Output of a DFT surrogate for materials that may not exist (not simulated directly):

* PuPdOTe2 (P4/nmm), (111) slab: ML-r2SCAN specific surface energy 0.48 J/m²
* AlTi12B3P4 (P-6m2), (21-30) slab: ML-r2SCAN specific surface energy 2.24 J/m²